Estimated by a model fitted to DFT

[surrogate r²SCAN+rVV10] Pm-3n Mo3Si(100) on I222 Ag2BaSnS4(001) (remark: this method failed a lab check: work of separation): work of separation = 2.4 J/m2
[surrogate r²SCAN+rVV10] Ti2InN (10-10) [P63/mmc]/V5Si3 (100) [I4/mcm]: work of separation = 2.64 J/m2
[surrogate r²SCAN+rVV10] P-3m1 CaMg2Sb2(0001) on Fm-3m Li2Te(111): work of separation = 0.96 J/m2
[surrogate r²SCAN+rVV10] MgSiAs2 (100) [I-42d]/ZnGeAs2 (100) [I-42d]: work of separation = 2.09 J/m2
[surrogate r²SCAN+rVV10] CaGeN2 (110) [I-42d]/MoO3 (100) [Pnma]: work of separation = 0.76 J/m2
[surrogate r²SCAN+rVV10] Pm-3m YMg(110) on Cmc21 Zn2PN3(100) (remark: this method failed a lab check: work of separation): work of separation = 2.14 J/m2
[surrogate r²SCAN+rVV10] HoTl (111) [Pm-3m]/Bi (0001) [R-3m]: work of separation = 1.54 J/m2
[surrogate r²SCAN+rVV10] NbAs (101) [I41md]/CdF2 (111) [Fm-3m] (remark: this method failed a lab check: work of separation): work of separation = 1.32 J/m2
[surrogate r²SCAN+rVV10] Pm-3m Ti3AlC(111) on P-3m1 Ag2BaS2(0001) (remark: this method failed a lab check: work of separation): work of separation = 1.96 J/m2
[surrogate r²SCAN+rVV10] CuInO2 (01-12) [R-3m]/TlErS2 (0001) [R-3m]: work of separation = 0.38 J/m2
[surrogate r²SCAN+rVV10] Ag3Sn (001) [Pmmn]/Zr (10-10) [P63/mmc]: work of separation = 2.67 J/m2
[surrogate r²SCAN+rVV10] W (110) [Im-3m]/ZnSiAs2 (101) [I-42d] (remark: this method failed a lab check: work of separation): work of separation = 2.2 J/m2
[surrogate r²SCAN+rVV10] TiN(001) on Sr2TiO4(001) (K2NiF4 structure) (remark: this method failed a lab check: a work of adhesion's change between two substrates): work of separation = 0.93 J/m2
[surrogate r²SCAN+rVV10] PdSb2 (111) [Pa-3]/Re (10-10) [P63/mmc]: work of separation = 2.96 J/m2
[surrogate r²SCAN+rVV10] Ir2P (111) [Fm-3m]/TiIr3 (110) [Pm-3m]: work of separation = 4.12 J/m2
[surrogate r²SCAN+rVV10] Mo5Ge3 (100) [I4/mcm]/Nb (100) [Im-3m]: work of separation = 3.36 J/m2